# Neural-network predictions for materials that may not exist (not first-principles results)

At the ML-r2SCAN meta-GGA level, amorphous Si39Mg33Ti19Al9 oxide (remark: a learned potential made the glass) shows a ΔEf of -2.99 eV atom⁻¹.
At the ML-r2SCAN+D3 level, a-GaGeTe (atomic ratio Ga:Ge:Te = 10:9:81) (remark: a learned potential made the glass) shows a ΔEf of 0.00 eV atom⁻¹.